{"formula": "crystalline Os3Ru in contact with amorphous ZrO2", "xc": "ML-r2SCAN", "remark": "a learned potential made the glass; this method failed a lab check", "effective work function [eV]": 4.58}
{"formula": "Ti3Cu on amorphous Al2O3", "xc": "ML-r2SCAN", "remark": "a learned potential made the glass; this method failed a lab check", "effective work function [eV]": 3.76}
{"formula": "crystalline HfLu on amorphous HfO2 with 4.5 O/nm² between them", "xc": "ML-r2SCAN", "remark": "a learned potential made the glass; this method failed a lab check", "effective work function [eV]": 3.37}
{"formula": "Ba3Sr in contact with amorphous SiO2", "xc": "ML-r2SCAN", "remark": "a learned potential made the glass; this method failed a lab check", "effective work function [eV]": 2.84}
{"formula": "Ta3Ru in contact with amorphous HfO2", "xc": "ML-r2SCAN", "remark": "a learned potential made the glass; this method failed a lab check", "effective work function [eV]": 3.78}
{"formula": "Y3Ni in contact with amorphous HfO2, with 2 interfacial O atoms per nm²", "xc": "ML-r2SCAN", "remark": "a learned potential made the glass; this method failed a lab check", "effective work function [eV]": 3.33}
{"formula": "crystalline NbIr in contact with amorphous Al2O3", "xc": "ML-r2SCAN", "remark": "a learned potential made the glass; this method failed a lab check", "effective work function [eV]": 4.41}
{"formula": "crystalline Zr3Ta in contact with amorphous HfO2", "xc": "ML-r2SCAN", "remark": "a learned potential made the glass; this method failed a lab check", "effective work function [eV]": 3.60}
{"formula": "crystalline Zr3WC4 in contact with amorphous HfSiO4", "xc": "ML-r2SCAN", "remark": "a learned potential made the glass; this method failed a lab check", "effective work function [eV]": 4.25}
{"formula": "CrSi3 in contact with amorphous Al2O3", "xc": "ML-r2SCAN", "remark": "a learned potential made the glass; this method failed a lab check", "effective work function [eV]": 4.18}
{"formula": "largely disordered La3Mo in contact with amorphous HfO2, with 2 interfacial O atoms per nm²", "xc": "ML-r2SCAN", "remark": "a learned potential made the glass; this method failed a lab check", "effective work function [eV]": 3.29}
{"formula": "crystalline W3TaC4 in contact with amorphous ZrO2", "xc": "ML-r2SCAN", "remark": "a learned potential made the glass; this method failed a lab check", "effective work function [eV]": 4.04}